Neither calculated nor measured, every value below is a machine-learned model's estimate of what the named method would find. Some random noise has been added.

Note on the Cr interstitial at the Ge(001) face beneath a layer of Ta (remark: an idealized interface): interfacial dopant segregation energy with surrogate r2SCAN is -2.88 eV.
The surrogate r2SCAN bulk-to-interface segregation energy for Zn substituting for Si at the boundary between Si(111) and a film of NbAu2 (remark: an idealized interface) is -1.3 eV.
According to surrogate HSE06, the association energy for neutral pair from neutral constituents (energy released on pairing) for a vacancy of La next to H on O's site in rhombohedral LaAlO3 (R-3c) equals 1.32 eV.
Estimated binding energy (positive if they attract) (between neutral defects) for the (Co_Si–Fe_i) defect complex in Si (surrogate HSE06): 1.8 eV.
For the YIn3/Si(110) heterointerface hosting the Te-on-Si substitution (remark: an idealized interface), we find the surrogate r2SCAN interfacial dopant segregation energy to be about -2.79 eV.
With exchange and correlation described by surrogate HSE06, the E_bind (neutral pair from neutral constituents, > 0 is attractive) for Ru on Si's site next to Se on Si's site in zinc-blende SiGe (F-43m, an ordered alloy) is 1.4 eV.
Checked the surrogate HSE06 binding energy (positive if they attract) (between neutral defects) for interstitial C next to interstitial O in diamond-cubic Ge (Fd-3m) and got 0.77 eV.
Q: What is the surrogate r²SCAN+rVV10 relaxed film-substrate work of separation for the W(110)/Co-terminated CoSi(111) junction incorporating 0.50 ML of O (remark: this method has passed no lab check, and failed one on pairs that react)? A: about 2.1 J/m^2.
If surrogate HSE06 is used for diamond cubic Si containing one Ag atom in an interstitial position attached to a single C3V defect, the resulting trapping energy (energy released when the neutral cluster binds one more neutral interstitial) is 4.7 eV.
Next is the Nb(110)/Ti-terminated Ti2AlN(0001) junction incorporating 3.9 C atoms per square nanometre (remark: this method has passed no lab check, and failed one on pairs that react), where surrogate r²SCAN+rVV10 puts the relaxed work of separation (cost per unit area of detaching the film, with the impurity on the more favourable face) at 5.52 J/m^2.
For Br on O's site next to interstitial Cr in α-Al2O3 (R-3c), we find the surrogate HSE06 binding energy of the complex (positive if bound) for neutral pair from neutral constituents to be about -1.2 eV.
Going by surrogate HSE06, the pair binding energy (energy released on pairing) for neutral defects for a complex of a substitutional calcium impurity and a substitutional scandium impurity in silicon-I should be 2.9 eV.
The predicted complex binding energy (neutral defects, energy cost of separating the pair) for a lithium interstitial defect next to a lithium interstitial defect in zinc-blende Si0.5Ge0.5 (alloy with ordered site occupancy), using surrogate HSE06, is 0.9 eV.
If surrogate HSE06 is used for the complex formed by a H dopant on an O site and a Sr dopant on a Ti site (HO–SrTi) in anatase (TiO2), the resulting E_bind (positive means attraction) for neutral pair from neutral constituents is 1.40 eV.
For a system consisting of Al3Sc(111) on NbB(010) with 4.8 atoms/nm² of O trapped beneath the film (remark: not checked against measurements), the surrogate r2SCAN work of separation after relaxation is 2.86 J/m^2.
Based on surrogate HSE06, the binding energy of the complex (> 0 is attractive) for neutral pair from neutral constituents for a nearest-neighbor F_i–S_N pair in zinc-blende boron nitride is estimated at 3.16 eV.
Modelling the Y_Ga–Nb_i pair in GaAs with surrogate HSE06, one finds that the pairing energy (> 0 is attractive) for neutral pair from neutral constituents is 0.6 eV.
